Estimates, from a fitted model

For each compound: ML-estimated energy gap [eV]; ML-estimated highest zone-center phonon frequency [cm⁻¹]
ScAgP2Se4.2Te1.8: 1.34 490
EuGe2H3Se3: 1.99 1400
AlAs0.03Sb0.97: 1.63 340
CaYAl5C5: 1.37 760
Sn0.7Te0.35Pb0.65Se0.3: 0.26 130
Tm2MnFeO6: 1.32 670
LiLuP4O12: 7.99 1300
Ba0.01Ca0.99C2: 3.10 1900
CoMn2O3: 3.08 430
SrZn2Sb1.6Au0.4: 0.37 200
Sr0.0882Ba1.6758H2.529F: 3.35 980
Sr10B3Br3O13: 5.27 1300
Pb0.9Ag0.1Se: 0.39 120
Cs2ReH9: 5.07 2000
Li11P3IrO15: 2.63 1100
KTiNb3Te2O14: 3.36 970
CaCe1.8Nd0.2S4: 2.13 320
CuSnH2S4: 1.59 1700
Al2CoS4: 1.95 470
Na0.22K0.78Ag2PSe4: 2.19 420
K0.1Cs1.9Hg3Sn2O8: 2.77 750
KTa3(SeO6)2: 3.98 980
ErBiTe2O9: 3.11 820
Cs3Sb0.42Ga1.58Br9: 2.61 250